# Properties predicted by machine learning for known or invented materials

compound  symmetry  case  theory  remark  result
LuSeBr  Pmmn  (102) surface  ML-r2SCAN+D4  -  ionization potential 6.30 eV
hexagonal BN(0001)/orthorhombic MgB<sub>7</sub>(001) stack  -  -  ML-r2SCAN+rVV10 with HSE06 band edges  -  valence offset (film less substrate) -1.89 eV
SrHfTeO<sub>6</sub>  P312, #149  N at the O position  ML-hybrid DFT (HSE06)  further charges may be stable  transition level above valence band (0/-1) 2.79 eV
amorphous Zr40Si24La18Ba18 oxide  -  -  ML-r2SCAN+rVV10  a learned potential made the glass  Young's modulus 81 GPa
(10-11) Sr<sub>2</sub>MgPt<sub>3</sub> surface  R-3m, #166  -  ML-DFT (r2SCAN)  -  work function 2.54 eV
(100) ScOs<sub>2</sub>Al<sub>10</sub> surface  Cmcm, #63  -  ML-DFT (r2SCAN)  -  surface energy 1.48 J/m²
non-crystalline Si–P–Al–O (17.3 at.% Si, 8 at.% P, 8 at.% Al and 66.7 at.% O)  -  -  ML-DFT (r2SCAN)  a learned potential made the glass  static dielectric constant 4.27
SrNd<sub>2</sub>Os<sub>3</sub>Si<sub>9</sub>  Fmm2, #42  neutral Nd vacancy, Nd-rich conditions  ML-DFT (r2SCAN)  -  formation energy 5.33 eV
crystalline MoScN2 on amorphous HfSiO4  -  -  ML-DFT (r2SCAN)  a learned potential made the glass  unrelaxed work of separation 1.25 J/m²
(0001) Sc<sub>6</sub>SeO<sub>12</sub> surface  R-3, #148  -  ML-RPBE  -  adsorption energy of H by RPBE -0.48 eV
Li<sub>3</sub>Ce<sub>2</sub>YSe<sub>6</sub>  C2/m, #12  Ti at the Y position, in the growth environment that most promotes this defect  ML-r2SCAN with HSE06 band edges  further charges may be stable  formation energy with Fermi level in mid gap 0.31 eV
interface of LaScO<sub>3</sub> with KSbO<sub>3</sub> on a (001) KTaO<sub>3</sub> substrate  -  -  an ML model of a dielectric-dependent hybrid+SOC  this method failed a lab check  hole barrier from the first layer into the second 0.34 eV
cadmium selenide  P6<sub>2</sub>22, #180  -  ML-r2SCAN+rVV10  -  mean lattice thermal conductivity with one isotope of each element at 300 K by the Boltzmann equation in r2SCAN 1.52 W/(m K)
(20-1) Zr<sub>8</sub>Co<sub>2</sub>Zn surface  C2/m, #12  -  ML-DFT (r2SCAN)  -  work function 3.61 eV
non-crystalline SiN<sub>0.449</sub> (mass density 2.725 g cm⁻³)  -  -  ML-DFT (r2SCAN)  a learned potential made the glass  static dielectric constant 14.9
AgLuSe<sub>2</sub>  P2<sub>1</sub>2<sub>1</sub>2<sub>1</sub>, #19  -  ML-DFT (r2SCAN)  -  predicted band gap 1.63 eV